Estimated by a model fitted to DFT

[estimated hybrid DFT (HSE06)] ferroelectric orthorhombic HfO₂, Beᵢ-Fᵢ associate: pairing energy (neutral pair from neutral constituents, positive means attraction) = 2.98 eV
[ML-hybrid DFT (HSE06)] cubic Y₂O₃, Se_O-Hᵢ associate: pairing energy (Fermi energy at mid-gap, positive means attraction) = 0.35 eV
[ML-predicted hybrid DFT (HSE06)] cubic diamond (C), Ge_C-Crᵢ associate: pairing energy (Ge_C (q = 0) + Crᵢ (q = +1) -> (Ge_C-Crᵢ) (q = +1), positive means attraction) = 0.34 eV
[surrogate hybrid DFT (HSE06)] β-Si₃N₄, Se_N-V_Si associate: pairing energy (Se_N (q = +1) + V_Si (q = 0) -> (Se_N-V_Si) (q = +1), positive means attraction) = 3.45 eV
[estimated hybrid DFT (HSE06)] zinc-blende Si₀.₅Ge₀.₅ [F4̄3m], B_Ge-S_Ge associate, ordered alloy phase: pairing energy (B_Ge (q = -1) + S_Ge (q = +1) -> (B_Ge-S_Ge) (q = 0), positive means attraction) = 0.28 eV
[ML-estimated hybrid DFT (HSE06)] 4H-SiC [P63mc], Mg on Si's site next to S on C's site: pairing energy (Fermi energy at mid-gap, positive means attraction) = 2.67 eV
[estimated hybrid DFT (HSE06)] α-Al₂O₃ [R3̄c], Se_O-Beᵢ associate: pairing energy (Se_O (q = +2) + Beᵢ (q = +2) -> (Se_O-Beᵢ) (q = +4), positive means attraction) = -1.02 eV
[estimated hybrid DFT (HSE06)] wurtzite GaN [P6₃mc], Mg_Ga-Re_Ga associate: pairing energy (Fermi energy at mid-gap, positive means attraction) = 1.02 eV
[ML-estimated hybrid DFT (HSE06)] 2H-MoS₂, B_Mo-Na_Mo associate: pairing energy (neutral pair from neutral constituents, positive means attraction) = 1.78 eV
[ML-hybrid DFT (HSE06)] wurtzite AlN [P63mc], Te on N's site next to interstitial O: pairing energy (Fermi energy at the valence band edge, positive means attraction) = 1.07 eV
[ML-predicted hybrid DFT (HSE06)] alpha-quartz SiO₂ [P3₂21], B_Si-Nᵢ associate: pairing energy (B_Si (q = 0) + Nᵢ (q = +1) -> (B_Si-Nᵢ) (q = +1), positive means attraction) = 2.95 eV
[estimated hybrid DFT (HSE06)] HfSiO₄ [I4₁/amd], Beᵢ-Kᵢ associate: pairing energy (Beᵢ (q = 0) + Kᵢ (q = +1) -> (Beᵢ-Kᵢ) (q = +1), positive means attraction) = 0.5 eV
[ML-predicted hybrid DFT (HSE06)] diamond-cubic Ge [Fd-3m], Al on Ge's site next to O on Ge's site: pairing energy (Al_Ge (q = -1) + O_Ge (q = 0) -> (Al_Ge-O_Ge) (q = -1), positive means attraction) = 1.26 eV
[estimated hybrid DFT (HSE06)] beta-Ga₂O₃ [C2/m], hafnium-for-gallium substitution neighboring a vanadium interstitial: pairing energy (Hf_Ga (q = +1) + vanadiumᵢ (q = +2) -> (Hf_Ga-vanadiumᵢ) (q = +3), positive means attraction) = -0.84 eV
[estimated hybrid DFT (HSE06)] h-BN [P6₃/mmc], Ca_B-Si_B associate: pairing energy (Ca_B (q = -1) + Si_B (q = 0) -> (Ca_B-Si_B) (q = -1), positive means attraction) = 0.8 eV
[ML-predicted hybrid DFT (HSE06)] zinc-blende GaAs [F-43m], B on Ga's site next to interstitial Na: pairing energy (neutral pair from neutral constituents, positive means attraction) = -0.09 eV
[ML-estimated hybrid DFT (HSE06)] bixbyite In2O3 [Ia-3], F on O's site next to interstitial K: pairing energy (Fermi energy at the conduction band edge, positive means attraction) = -0.3 eV
[ML-estimated hybrid DFT (HSE06)] monoclinic ZrO₂ [P2₁/c], Se_O-V_Zr associate: pairing energy (neutral pair from neutral constituents, positive means attraction) = 4.41 eV
[ML-hybrid DFT (HSE06)] HfZrO4 [Pc], Ta on Hf's site next to Ti on Hf's site, an ordered alloy: pairing energy (neutral pair from neutral constituents, positive means attraction) = 1.22 eV
[ML-estimated hybrid DFT (HSE06)] hexagonal GeO₂, Te_O-Cᵢ associate: pairing energy (Te_O (q = +2) + Cᵢ (q = +2) -> (Te_O-Cᵢ) (q = +4), positive means attraction) = -1.1 eV
[ML-estimated hybrid DFT (HSE06)] ZnTe [F-43m], interstitial K next to interstitial N: pairing energy (neutral pair from neutral constituents, positive means attraction) = 2.44 eV
[estimated hybrid DFT (HSE06)] sinoite (Si₂N₂O), Sr_Si-V_Si associate: pairing energy (neutral pair from neutral constituents, positive means attraction) = 3.78 eV
[estimated hybrid DFT (HSE06)] zinc-blende InP [F4̄3m], S_P-Nᵢ associate: pairing energy (neutral pair from neutral constituents, positive means attraction) = 1.1 eV
[ML-estimated hybrid DFT (HSE06)] InGaZnO4 [P2/m], Cd on Ga's site next to Cd on In's site, an ordered alloy: pairing energy (Cd_Ga (q = -1) + Cd_In (q = -1) -> (Cd_Ga-Cd_In) (q = -2), positive means attraction) = -0.3 eV